{"compound": "HgSbP", "space_group": "P-1", "method": "ML-r2SCAN+rVV10", "C66 [GPa]": 15.4}
{"compound": "hexagonal TiNbAlN", "space_group": "P-6m2, #187", "method": "ML-DFT-r2SCAN", "interband part of Im ε(ω) at a photon energy of 1.5 eV": 21.1}
{"compound": "cubic Pd4CuSe8", "space_group": "F-43m, #216", "method": "ML-DFT-r2SCAN", "density ρ [g/cm^3]": 6.53}
{"compound": "WAg6Si", "space_group": "P4/mmm", "method": "ML-DFT-r2SCAN", "minimum unscreened plasma energy over polarizations [eV]": 4.13}
{"compound": "trigonal KCoInF6", "space_group": "P-31c, #163", "method": "ML-r2SCAN shifted to the HSE06 gap", "Abbe coefficient": 68}
{"compound": "monoclinic Sr3YZrAuSe7", "space_group": "C2/m, #12", "method": "ML-r2SCAN and r2SCAN+rVV10", "highest polar LO phonon frequency [cm^-1]": 244}
{"compound": "tetragonal In2Sn18Te17Se", "space_group": "P4/mmm, #123", "method": "ML-r2SCAN+rVV10", "C44 [GPa]": 19.4}
{"compound": "tetragonal IrZnBi", "space_group": "I4/mmm, #139", "method": "ML-DFT-r2SCAN", "volume-normalized absorption cross section of a small nanosphere in water (700–1350 nm) [μm²/μm³]": 4.45}